CaMo2O7 (P21, monoclinic), Ga_Ca; an ML model of the study of a defect (r2SCAN, against HSE06's band edges) (remark: further charges may be stable); formation energy of the defect with the Fermi level at mid-gap, under growth conditions that favour it: 0.47 eV